Tl(0001) on ZrN(001) (rock salt structure)
functional: ML-r2SCAN+rVV10
remark: this method failed a lab check
interface separation energy: 1.17 J/m^2

Mg<sub>3</sub>N<sub>2</sub>Ti<sub>4</sub> [P6<sub>3</sub>/mmc, #194]
functional: ML-DFT-r2SCAN
compression modulus: 99 GPa

Ca<sub>3</sub>In<sub>3</sub>Ru [C2/m, #12], V<sub>Ca</sub><sup>0</sup> center, Ca-rich
functional: ML-DFT-r2SCAN
formation energy E<sub>f</sub>: 2.13 eV

C18H24K2O8S2 [P-1]
functional: ML-r2SCAN+rVV10
remark: without LO-TO splitting
highest Γ-point phonon frequency: 3408 cm⁻¹